A machine-learned model estimated all of the following values to approximate the stated functional; they are not calculations or measurements. Some random noise has been added.

Our ML-r2SCAN estimate of the interfacial work of separation for Cu(111)/LaGaO3(100) (orthorhombic perovskite structure) with 11.7 atoms of C per square nanometre between film and substrate (remark: not checked against measurements) is 0.8 J/m².
Turning to the Ni(111)/fluorite-type BaF2(111) stack with F impurities at 4.6e14 cm⁻² between the layers (remark: not checked against measurements), the ML-r2SCAN interfacial work of separation amounts to 0.48 J/m2.
The relaxed separation work (lower of the values for leaving the impurity on the film or on the substrate) for baddeleyite-type HfO2(-111) covered first with N at 0.39 monolayer coverage and then with Pt(001) (remark: not checked against measurements), according to ML-r2SCAN, is 0.6 J/m2.
Going by ML-r2SCAN+rVV10, the relaxed film-substrate work of separation for Ir(111) on V-ended VB2(0001) (aluminium diboride structure) with 5.6e14 atoms/cm² of C where the two meet (remark: this method has passed no lab check, and failed one on pairs that react) should be 4.8 J/m².
System: the RuAl(110)/TiC(001) (rock salt structure) stack with an amount of H equivalent to 0.58 ML between the layers (remark: this method has passed no lab check, and failed one on pairs that react); functional: ML-r2SCAN+rVV10; work of separation (relaxed separated slabs minus the joined interface, per unit area, with the impurity on its preferred side): 1.4 J/m2.
Within ML-r2SCAN+rVV10, the relaxed interfacial work of separation for the Cu(111)/rutile-type MgF2(100) boundary decorated with 0.60 ML of H (remark: this method failed a lab check: a work of adhesion's change between two substrates) comes to 0.24 J/m².
Density functional theory with ML-r2SCAN+rVV10 puts the relaxed separation energy per unit area for an overlayer of Mo(110) on Ni2Si(100) (Co2Si structure) with C at a dose of 1.3e15 cm^-2 at the buried interface (remark: this method has passed no lab check, and failed one on pairs that react) at 2.7 J/m2.
Here the work of separation (relaxed, with the impurity staying on whichever surface gives the lower energy) for an overlayer of Rh(001) on O-ended PdCoO2(0001) (delafossite structure) with 12.2 atoms of S per square nanometre at the buried interface (remark: not checked against measurements) is given by ML-r2SCAN as 0.3 J/m².
At the ML-r2SCAN+rVV10 level, the relaxed work of separation for Ag(111) on Ti-ended Ti5Si3(10-11) (Mn5Si3 structure) with S at 1/2 monolayer coverage where the two meet (remark: this method has passed no lab check, and failed one on pairs that react) is 0.9 J/m2.
With exchange and correlation described by ML-r2SCAN, the relaxed adhesion energy (work per area to split the interface, minimized over which surface keeps the impurity) for anti-CdI2-type Ta2C(01-12) covered first with an amount of C equivalent to 3/4 ML and then with Os(0001) (remark: not checked against measurements) is 2.43 J/m².
For the RuAl(110)-on-LaAlO3(10-14) (rhombohedral perovskite structure) interface carrying H impurities at 2.5e14 cm⁻² (remark: this method failed a lab check: a work of adhesion's change between two substrates), we find the ML-r2SCAN+rVV10 relaxed separation work (lower of the values for leaving the impurity on the film or on the substrate) to be 1.6 J/m².
If you need the relaxed film-substrate work of separation for the Pd(111)/C-ended tungsten carbide-type WC(0001) junction incorporating H at 11.4 atoms per nm² (remark: not checked against measurements), ML-r2SCAN gives about 0.7 J/m2.
The relaxed interfacial work of separation for the Fe(110)/La-ended La2SiO5(010) (X1 oxyorthosilicate structure) boundary decorated with H at 1/3 monolayer coverage (remark: this method failed a lab check: a work of adhesion's change between two substrates), according to ML-r2SCAN+rVV10, is about 1.0 J/m2.
The value we adopt for the ML-r2SCAN relaxed film-substrate work of separation of the Sn(100)-on-Mo-ended SrMoO3(001) (cubic perovskite structure) interface carrying N at 0.80 monolayer coverage (remark: not checked against measurements) is about 0.3 J/m².
For the Sn(100)-on-SiC(11-20) (4H structure) interface carrying a sheet density of 7.5e14 O atoms per cm² (remark: not checked against measurements), the relaxed separation work (lower of the values for leaving the impurity on the film or on the substrate) expected from ML-r2SCAN is 2.66 J/m2.
Method: ML-r2SCAN; property: relaxed interfacial work of separation; structure: the W(110)/MoSi2(101) (molybdenum disilicide structure) boundary decorated with 4.9 Cl atoms per square nanometre (remark: not checked against measurements); value: about 0.96 J/m2.
